These calculated values have been blurred a little, so none is exact

- 4H-SiC, Sc–Cl defect pair (Sc_Si–Cl_C): approximate HSE06 complex binding energy ((Cl_C–Sc_Si)^{×} formed from Cl_C^{•} + Sc_Si′, positive if bound) 1.48 eV